Approximate values from a learned model for real and hypothetical materials (not calculations):

[ML-r2SCAN+rVV10 with HSE06 band edges] C6H5K2NaO7 in P-1, Te on O's site (remark: further charges may be stable): transition level ε(0/+1) measured from the VBM = 1.43 eV
[ML-r²SCAN] non-crystalline Nb–Se–S (12 at.% Nb, 79 at.% Se and 9 at.% S) (remark: a learned potential made the glass): low-frequency dielectric constant = 10.3
[an ML model of the study of adsorption in HSE06+D4 (starting from r2SCAN's structures)] trigonal O₆PbTeTi in P3̄1c, (101̄2) surface: H* adsorption energy ΔE_ads (hybrid DFT, HSE06+D4) = -0.86 eV
[ML-r²SCAN] tetragonal In₃La₄Rh in P4/mmm, (111) surface: r²SCAN ΔE_ads(S) = -3.11 eV
[ML-r²SCAN] copper containing dissolved sulfur at 500 kelvin: segregation free energy at grain boundaries (ΔF_seg) = -1.00 eV
[ML-r2SCAN+rVV10] RuTeS₄ (2L) (remark: this method failed a lab check): ideal work of separation = 0.343 J/m²
[ML-r2SCAN+rVV10] triclinic FO₃SSb in P1: effective hole mass = 2.13 mₑ
[ML-r2SCAN+rVV10] monoclinic C₇H₅BF₂O₃ in P2₁/c: formation enthalpy = -0.81 eV/atom
[ML-r²SCAN] Sr2Ca2YCu3O8 in Pmna: effective hole mass = 0.69 mₑ
[ML-r2SCAN+rVV10] orthorhombic HfSe₃ in Cmcm, (Hf_Se + Se_Hf) defect complex, charge: 0: energy cost of swapping two nearby atoms = 3.87 eV
[ML-r2SCAN+rVV10 with HSE06 band edges] 1L-PbI₂/Zn(0001) interface (remark: this method failed a lab check): n-type Schottky barrier height = -0.02 eV
[ML-r²SCAN] orthorhombic IrSc₂ in Pnma, (Ir_Sc + Sc_Ir) defect complex, charge: 0: energy cost of swapping two nearby atoms = 3.32 eV
[ML-r²SCAN] YAgS2 in Pnma: static dielectric constant κ = 15.9
[ML-r2SCAN with HSE06 band edges] YH2 on AlGaN2(10-10) (remark: this method failed a lab check): n-type Schottky barrier height = 1.56 eV
[ML-r2SCAN with HSE06's shift] non-crystalline Sb–P–Te–Se (16 at.% Sb, 9 at.% P, 58 at.% Te and 17 at.% Se) (remark: a learned potential made the glass; this method failed a lab check): estimated Tauc-plot optical bandgap = 0.64 eV
[ML-r2SCAN+U] tetragonal CuMg₆O₈Zn in P4/mmm: electron effective mass = 1.28 mₑ
[ML-r2SCAN+rVV10] amorphous P57Sr24Zr19 oxide (remark: a learned potential made the glass): Young's modulus = 57 GPa
[ML-r2SCAN+rVV10] non-crystalline niobium silicon oxide (Si/(Nb+Si) = 0.38) (remark: a learned potential made the glass): formation energy = -2.88 eV/atom
[ML-r²SCAN] tetragonal Fe₄Ge₄Pd₅ in I4/m: formation enthalpy = -0.18 eV/atom
[ML-HSE06] double perovskite ErMoO₆Sr₂: formation enthalpy = -2.90 eV/atom
[ML-rev-vdW-DF2] trigonal SSeTa in P3̄m1: formation enthalpy = -0.95 eV/atom
[ML-r²SCAN] tetragonal Ba₂P₃Pd₇Zn₈Zr₂ in I4̄m2, (001) surface: workfunction = 1.79 eV
[ML-r2SCAN+rVV10] orthorhombic GeHgSe in Cmme: formation enthalpy = -0.09 eV/atom
[ML-r²SCAN] orthorhombic Ga₃Zn₂Zr in Cmmm, (100) surface: workfunction = 4.27 eV
[an ML model of a learned potential] non-crystalline As–Sb–Se (11 at.% As, 14 at.% Sb and 75 at.% Se): mass density = 4.61 g/cm^3
[ML-r²SCAN] triclinic Co₁₃Si₂ in P1̄, (012) surface: γ_surf = 2.26 J/m²
[ML-r²SCAN] Ba2Na4Te4O11Cl4 in P-1: estimated band-gap energy = 3.93 eV
[ML-r2SCAN+rVV10] non-crystalline SiBC (atomic ratio Si:B:C = 31:60:9, 2.234 g/cm3) (remark: a learned potential made the glass): formation energy = 0.35 eV/atom
[an ML model of the study of adsorption in HSE06+D4 (starting from r2SCAN's structures)] rhombohedral AsHgSb in R3m, (112̄0) surface: H* adsorption energy ΔE_ads (hybrid DFT, HSE06+D4) = 0.24 eV
[ML-r2SCAN+rVV10] monoclinic CaSc₂Te₄ in P2/m: formation enthalpy = -1.56 eV/atom
[ML-r²SCAN] ErH₂/AlSb(001): interfacial energy σ = 0.35 J/m²
[ML-r²SCAN] Sc3Cu4Pd in P4/mmm, (113) surface: γ_surf = 1.52 J/m²